Approximate values from a learned model (not simulated directly):

Task: estimate the ML-r2SCAN with HSE06 band edges result for a Ta2Co/Si (111) stack, with O segregation (remark: this method failed a lab check).
Answer: n-SBH 0.53 eV

Task: estimate the ML-r2SCAN with HSE06 band edges result for a Hf2Au/ZnS (110) stack (remark: this method failed a lab check).
Answer: n-SBH 1.00 eV

Task: estimate the ML-r2SCAN with HSE06 band edges result for a ZrRuSi/SiGe (110) stack (remark: this method failed a lab check).
Answer: n-SBH 0.53 eV

Task: estimate the ML-r2SCAN with HSE06 band edges result for MoP on CdTe(001) (remark: this method failed a lab check).
Answer: n-SBH 0.50 eV

Task: estimate the ML-r2SCAN with HSE06 band edges result for a Ti3Ir/GaN (0001) stack (remark: this method failed a lab check).
Answer: n-SBH 0.48 eV

Q: What does ML-r2SCAN with HSE06 band edges give for V2C on β-Ga2O3(001) (remark: this method failed a lab check)?
A: The n-SBH is 0.07 eV.

Task: estimate the ML-r2SCAN with HSE06 band edges result for a Ti2Pd3/F-terminated diamond (111) stack (remark: this method failed a lab check).
Answer: n-SBH 0.52 eV

Task: estimate the ML-r2SCAN with HSE06 band edges result for a MgPd/ZnO (10-10) stack (remark: this method failed a lab check).
Answer: n-SBH -0.11 eV

Q: What does ML-r2SCAN with HSE06 band edges give for a NiSi2/6H-SiC (0001) stack (remark: this method failed a lab check)?
A: The n-SBH is 0.82 eV.

Task: estimate the ML-r2SCAN with HSE06 band edges result for a SrVO3/ZnS (001) stack (remark: this method failed a lab check).
Answer: n-SBH 1.51 eV

Task: estimate the ML-r2SCAN with HSE06 band edges result for an YPt2/O-terminated diamond (111) stack (remark: this method failed a lab check).
Answer: n-SBH 4.54 eV

Task: estimate the ML-r2SCAN with HSE06 band edges result for an ErGa3/SiGe (110) stack (remark: this method failed a lab check; 4f levels left out).
Answer: n-SBH 0.67 eV

Q: What does ML-r2SCAN with HSE06 band edges give for a Ni2P/O-terminated diamond (001) stack (remark: this method failed a lab check)?
A: The n-SBH is 3.01 eV.

Q: What does ML-r2SCAN with HSE06 band edges give for Ca5Sb3 on Si(110) (remark: this method failed a lab check)?
A: The n-SBH is 0.51 eV.

Task: estimate the ML-r2SCAN with HSE06 band edges result for a Nb2Se3/AlSb (001) stack (remark: this method failed a lab check).
Answer: n-SBH 1.13 eV

Task: estimate the ML-r2SCAN with HSE06 band edges result for a NbAl3/AlGaSb2 (001) stack (remark: this method failed a lab check).
Answer: n-SBH 0.42 eV